Estimated by a model fitted to DFT

Within estimated r2SCAN+rVV10, the tetragonal FeNi(001)/cubic InP(110) interface (remark: this method failed a lab check: work of separation) is found to have a W_sep of 2.4 J/m².
Within estimated r2SCAN+rVV10, the tetragonal CoPt(001)/ε-GaSe(0001) interface (remark: this method failed a lab check: work of separation) is found to have a W_sep of 0.89 J/m².